This document contains no calculations or measurements, only machine-learned estimates of what each named method would give. Some random noise has been added.

In the ML-predicted HSE06 description of the Mn interstitial directly beside an extra O atom between lattice sites in hafnon, HfSiO4, the pairing energy (isolated neutral defects minus neutral pair, positive if bound) is 4.1 eV.
Our ML-predicted HSE06 estimate of the neutral-pair binding energy (positive when the pair is more stable than its separate neutral parts) for Cr at an interstitial site in the first coordination shell of the O_i defect in BeO (P63mc) is 5.3 eV.
Entry for a defect pair in BeO (P63mc) with one Sb atom in place of a host O atom next to interstitial H (remark: all defects neutral): ML-predicted HSE06 defect-pair binding energy = about 4.04 eV.
The neutral complex binding energy for substitutional P on the W site directly beside P on the S sublattice in monolayer WS2, according to ML-predicted HSE06, is about 1.1 eV.
With ML-predicted HSE06, the binding energy (drop in energy from two distant neutral defects to one neutral pair) for the Fe-on-Te substitution next to an extra C atom on the monolayer in monolayer MoTe2 is about 2.27 eV.
Note on the nearest-neighbour configuration of one N atom in an interstitial position and substitutional S on the Se site in bulk 2H-WSe2: binding energy (neutral pair relative to its separate neutral parts, positive if bound) with ML-predicted HSE06 is 0.5 eV.
This section concerns Si occupying one Ca site and a vacant Ca site in adjacent positions in the fluorite CaF2 lattice, whose defect-pair binding energy (all species neutral, positive for attraction) in ML-predicted HSE06 is 7.1 eV.
